ML-r2SCAN+rVV10 predicts that the (001) surface plane of Bi3ScS6 [P21/m, #11] (from the bulk band edges) has a VBM depth below vacuum of 5.84 eV.
ML-r2SCAN+U gives the (10-11) surface of BaMgVF6 [P-31m] (from the bulk band edges) a VBM depth below vacuum of 3.87 eV.
ML-r2SCAN+U gives the (001) surface plane of Fe2Mg4O9 [C2/c, #15] (from the bulk band edges) a VBM depth below vacuum of 6.60 eV.
ML-HSE06 gives the (100) surface plane of CuGaC4N4 [P-43m, #215] (from the bulk band edges) a VBM depth below vacuum of 7.95 eV.
ML-HSE06 predicts that the (10-14) surface of RbYTeSe [R3m] (from the bulk band edges) has a VBM depth below vacuum of 4.59 eV.
ML-HSE06 predicts that the (001) surface plane of Ca2LiNH2 [Pnma, #62] (from the bulk band edges) has a VBM depth below vacuum of 4.43 eV.
ML-r2SCAN+rVV10 gives the (010) surface of CdSb2F12 [P-1] (from the bulk band edges) a VBM depth below vacuum of 10.98 eV.
ML-r2SCAN+rVV10 gives the (010) surface plane of Ga7SbSe20 [Cm, #8] (from the bulk band edges) a VBM depth below vacuum of 5.61 eV.
ML-r2SCAN+rVV10 gives the (001) surface plane of GaRbTe2 [C2/m, #12] (from the bulk band edges) a VBM depth below vacuum of 4.48 eV.
ML-r2SCAN+rVV10 predicts that the (100) surface plane of Cd2Be3MnMg4Se10 [Imm2, #44] (from the bulk band edges) has a VBM depth below vacuum of 5.85 eV.
ML-HSE06 predicts that the (30-1) surface of K2CaCeO4 [P2/m] (from the bulk band edges) has a VBM depth below vacuum of 4.68 eV.
ML-HSE06 gives the (010) surface plane of SbO5Mo [P-1, #2] (from the bulk band edges) a VBM depth below vacuum of 7.11 eV.
ML-r2SCAN predicts that the (10-2) surface plane of InK3S3 [P21/c, #14] (from the bulk band edges) has a VBM depth below vacuum of 4.17 eV.
ML-HSE06 gives the (111) surface of NiNb2O6 [P-1] (from the bulk band edges) a VBM depth below vacuum of 8.26 eV.
ML-r2SCAN+rVV10 predicts that the (010) surface plane of Mg2BaS3 [Immm, #71] (from the bulk band edges) has a VBM depth below vacuum of 5.20 eV.
ML-HSE06 predicts that the (11-22) surface plane of Tm2O2CN2 [P-3m1, #164] (from the bulk band edges) (remark: 4f levels left out) has a VBM depth below vacuum of 6.64 eV.
ML-r2SCAN+U predicts that the (102) surface plane of In4TmEr3O12 [P1, #1] (from the bulk band edges) (remark: 4f levels left out) has a VBM depth below vacuum of 6.42 eV.
ML-HSE06 predicts that the (10-11) surface plane of LaPO4 [P-3, #147] (from the bulk band edges) has a VBM depth below vacuum of 8.34 eV.
ML-HSE06 predicts that the (001) surface plane of Y2GeO5 [C2/c, #15] (from the bulk band edges) has a VBM depth below vacuum of 6.69 eV.
ML-r2SCAN predicts that the (011) surface plane of GePO3N [P1, #1] (from the bulk band edges) has a VBM depth below vacuum of 8.99 eV.
ML-HSE06 gives the (111) surface plane of Sn3Ga8Te17 [Pm, #6] (from the bulk band edges) a VBM depth below vacuum of 5.23 eV.
ML-r2SCAN predicts that the (10-1) surface of Rb5SiO4(OH) [P2] (from the bulk band edges) has a VBM depth below vacuum of 2.53 eV.
ML-r2SCAN+rVV10 predicts that the (103) surface plane of HfNa2S3 [C2/c, #15] (from the bulk band edges) has a VBM depth below vacuum of 5.51 eV.
ML-HSE06 predicts that the (100) surface plane of SnScCuTe2Se [Cmcm, #63] (from the bulk band edges) has a VBM depth below vacuum of 4.87 eV.